# Estimates from a network trained on simulations for possibly hypothetical materials (not simulated directly)

Calculations on Na₄K₂Be₂O₅ in Pm with ML-r2SCAN yield an energy distance from the lowest conduction band to the next of 2.27 eV. With ML-r2SCAN, we obtain for Bi₂Ge₂Se₅ in P3̄m1 an energy distance from the lowest conduction band to the next of 0.35 eV. With ML-r²SCAN+rVV10, we obtain for Se₁₂H₃₄Cl₂N₄O₂P₂V in P1̄ an energy distance from the lowest conduction band to the next of 0.20 eV. Calculations on Ba2OSe in Cmc21 with ML-r²SCAN+rVV10 yield an energy distance from the lowest conduction band to the next of 0.65 eV.